Surrogate-model predictions

Im-3m Nb(111) on P-3m1 ZrS2(0001)
functional: ML-estimated r2SCAN+rVV10
remark: this method failed a lab check: work of separation
work of separation: 2.35 J/m²

Pnma TlAgTe(100) on Cmcm BaCu4S3(010)
functional: ML-estimated r2SCAN+rVV10
work of separation: 0.56 J/m²